Output of a DFT surrogate for possibly hypothetical materials.

A missing F atom (VF) in monoclinic AsFSe (P21/m) was studied in ML-DD-RSH-CAM (remark: further charges may be stable), where its acceptor ionization energy (−/0) equals 2.24 eV. Within ML-HSE06, triclinic Al14MnO24Tc (P-1) is found to have an estimated bandgap of 2.15 eV. Cr incorporated on the Ga sublattice (CrGa) in tetragonal ordered In0.5Ga0.5As (I-42d) was studied in ML-r2SCAN+rVV10 with HSE06 band edges (remark: further charges may be stable), where its acceptor ionization energy (−/0) equals 0.67 eV. a C49-TiSi2 contact to β-Ga2O3(-201) was studied in ML-r2SCAN with HSE06 band edges (remark: this method failed a lab check), where its n-type Schottky barrier equals -0.14 eV. triclinic Ga2MnS3Te (P1) was studied in ML-r2SCAN, where its effective mass of electrons equals 1.48 m_e. Within an ML model of the study of adsorption in HSE06 (starting from r2SCAN's structures), an orthorhombic Cu4Sn4Tm3(121) slab (Immm) is found to have an E_ads(H) from HSE06 of -0.42 eV. monoclinic LaO6RaRuZn (Cm) was studied in ML-r2SCAN+rVV10, where its formation energy from the elements equals -2.37 eV atom⁻¹. Within ML-r2SCAN+U, a rhombohedral Co2O6Te3Zn4(0001) slab (R-3) is found to have an IP of 5.19 eV. Within ML-r2SCAN with HSE06's shift, amorphous As31Hf12Ta57 (remark: a learned potential made the glass; this method failed a lab check) is found to have an estimated optical gap E_opt from Tauc extrapolation of 2.79 eV. Cs2OsBr6 (I4/mmm) was studied in ML-HSE06, where its estimated bandgap equals 1.40 eV. a tetragonal Cl5FeK3(112) slab (I422) was studied in ML-r2SCAN, where its IP equals 4.22 eV. orthorhombic AsPdSm2 (Cmcm) was studied in ML-PBEsol, where its room-temperature resistivity equals 53 micro-ohm cm. Within ML-r2SCAN, a neutral Pd vacancy in CaPdAl6 (P4/mmm) (Pd-rich) is found to have an energy of formation of 3.30 eV. Within ML-r2SCAN, orthorhombic Ag4C9O12Se3 (Cmce) is found to have a bulk modulus B_0 of 20.8 GPa. amorphous Si47Y30Ti23 oxynitride with 25% N was studied in ML-r2SCAN (remark: a learned potential made the glass), where its ΔE_f equals -2.73 eV atom⁻¹. Within ML-HSE06, orthorhombic AlAsSe2Zn2 (C222) is found to have an optical dielectric constant of 6.73. Within ML-r2SCAN, the a-ZrO2–crystalline LuW interface (remark: a learned potential made the glass; this method failed a lab check) is found to have an effective work function of 3.55 eV. orthorhombic ScF3 (scandium(III) fluoride) (Cmcm) was studied in ML-r2SCAN, where its estimated bandgap equals 6.94 eV. Within ML-r2SCAN+rVV10, non-crystalline ZrO2-SiO2-TiO2 (molar ratio 53:26:21) (remark: a learned potential made the glass) is found to have a mass per unit volume of 4.31 g/cm3. Within ML-HSE06, a neutral missing O atom (VO) in monoclinic AsO5Sb (C2) (O-rich) is found to have an energy of formation of 2.00 eV. Within ML-r2SCAN, a tetragonal ordered Mg0.25Hg0.75Pt(100) slab (P4/n) is found to have a surface energy of 1.00 J m⁻². Within ML-r2SCAN, Ba2Sr5Ca6La5Y2 (Pm) is found to have a bulk modulus B_0 of 16.4 GPa. Within ML-r2SCAN+rVV10, Ba16OTe15 (Im-3m) is found to have a hole effective mass of 0.75 m_e. Cs3K4RbCd4Te8 (C2) was studied in ML-r2SCAN+rVV10, where its modulus of elasticity in shear equals 8.0 GPa. a hexagonal BeSiSr(11-20) slab (P63/mmc) was studied in ML-r2SCAN+rVV10, where its work function equals 3.34 eV. Within an ML model of a learned potential, non-crystalline Al2O3–SiO2–MgO (37 mol% Al2O3, 32.9 mol% SiO2, 30.1 mol% MgO) is found to have a density (d) of 2.72 g/cm3. tetragonal Ba2H6NiO6 (P4mm) was studied in ML-r2SCAN+U, with HSE06's ε∞, where its static dielectric constant ε_0 equals 12.8. monoclinic Cu3F8Ru (P21) was studied in ML-r2SCAN+rVV10, where its modulus of elasticity in shear equals 16.2 GPa. the CrSeBr homobilayer was studied in ML-r2SCAN+rVV10 (remark: this method failed a lab check), where its reversible work of separation per unit interface area equals 0.242 J m⁻². monolayer WSe2 in contact with ZrSiS was studied in ML-r2SCAN+rVV10, where its rigid work of separation equals 0.31 J m⁻². non-crystalline SiO2-Li2O-B2O3 (molar ratio 87:11.3:1.7) was studied in ML-r2SCAN with HSE06's shift (remark: a learned potential made the glass; this method failed a lab check), where its estimated optical gap E_opt from Tauc extrapolation equals 7.25 eV. Within ML-r2SCAN+rVV10 with HSE06 band edges, P-421m BaS3(101) on Fd-3m Ge(111) is found to have a valence band offset (film relative to the substrate) of -1.42 eV.